# Values estimated by a neural network for known or invented materials

| compound | theory | remark | Φ_Bn [eV] |
|---|---|---|---|
| TaMoN on AlGaAs2 (001) | ML-r2SCAN with HSE06 band edges | this method failed a lab check | 0.93 |